Surrogate-model predictions

ML-estimated DFT (r2SCAN) gives diffusion of interstitial Au in rhombohedral lanthanum aluminate (space group R-3c) (+3 charge state) a migration barrier of 2.07 eV.

ML-estimated hybrid DFT (HSE06) gives a Na–H defect pair (Na_Si–H_i) in Si (silicon) a complex binding energy (Na_Si¹⁻ + H_i¹⁻ → (Na_Si–H_i)²⁻, positive = bound) of 0.96 eV.

ML-estimated hybrid DFT (HSE06) gives a B–Ga defect pair (B_Al–Ga_Al) in corundum (alumina) (remark: shallow levels aren't counted) a (0/2-) transition level below the conduction band of 1.09 eV.

ML-estimated hybrid DFT (HSE06) predicts that a Ga–Ni defect pair (Ga_i–Ni_i) in GaAs (gallium arsenide) has a complex binding energy (Ga_i³⁺ + Ni_i⁰ → (Ga_i–Ni_i)³⁺, positive = bound) of 0.2 eV.

ML-predicted hybrid DFT (HSE06) gives a Li–W defect pair (Li_Zr–W_Hf) in ordered Hf0.5Zr0.5O2 (space group Pc) (ordered mixed crystal) (remark: shallow levels aren't counted) a (1-/2-) double acceptor level above the valence band of 3.66 eV.

ML-DFT (r2SCAN) predicts that the Ru–vacancy pair moving on the Ge sublattice in Ge (germanium) (+2 charge state) has a migration barrier of 1.55 eV.

ML-hybrid DFT (HSE06) gives Fe on Ga's site next to Ta on Ga's site in wurtzite GaN (space group P63mc) (remark: shallow levels aren't counted) a (1+/0) donor level above the valence band of 2.74 eV.

estimated DFT (r2SCAN) predicts that diffusion of interstitial Y in InP (indium phosphide) (+3 charge state) has a migration barrier of 1.61 eV.

ML-predicted hybrid DFT (HSE06) gives a Be–F defect pair (Be_Cu–F_i) in Cu2O (cuprous oxide) (space group Pn-3m) a complex binding energy (Fermi level at the conduction band minimum, positive = bound) of 0.39 eV.

ML-predicted hybrid DFT (HSE06) gives Ba on Zr's site next to Cu on Zr's site in monoclinic ZrO2 (space group P21/c) a complex binding energy (neutral defects, positive = bound) of 1.76 eV.

ML-hybrid DFT (HSE06) predicts that a Ti–Cu defect pair (Ti_Hf–Cu_i) in monoclinic hafnium oxide (space group P21/c) has a complex binding energy (Ti_Hf²⁻ + Cu_i¹⁻ → (Ti_Hf–Cu_i)³⁻, positive = bound) of -0.08 eV.

estimated hybrid DFT (HSE06) predicts that a Nb–Sn defect pair (Nb_Zn–Sn_Zn) in ZnO (zinc oxide) (remark: shallow levels aren't counted) has a (3+/2+) triple donor level above the valence band of 1.72 eV.